{"formula": "Y2SF4", "sg": "R-3m", "case": "at 300 kelvin", "xc": "ML-r²SCAN", "lattice contribution to the thermal conductivity with 100 nm grains [W m-1 K-1]": 2.9}
{"formula": "Ru2Sn3", "sg": "P-4c2", "xc": "ML-r2SCANh", "cell volume per atom [Å³ per atom]": 19}
{"formula": "SrMgAl2Sn5Te10", "sg": "C2/m", "xc": "ML-r2SCAN + SOC", "linear spin-splitting coefficient of the conduction band [eV Å]": 0.000}
{"formula": "La4Au2Ge", "sg": "R-3m", "xc": "ML-r²SCAN", "reflectance at a wavelength of 633 nm [%]": 55}